compound, theory, remark, n-type barrier height [eV]
monolayer WSe2 on Rh(111), ML-r2SCAN+rVV10 with HSE06 band edges, this method failed a lab check, 0.98
monolayer PbI2 on ZrN(100), ML-r2SCAN+rVV10 with HSE06 band edges, this method failed a lab check, 0.45
1L-MoS2 supported on RhTe2, ML-r2SCAN+rVV10 with HSE06 band edges, this method failed a lab check, 0.81
1L-WSe2 supported on CuZn(110), ML-r2SCAN+rVV10 with HSE06 band edges, this method failed a lab check, 0.66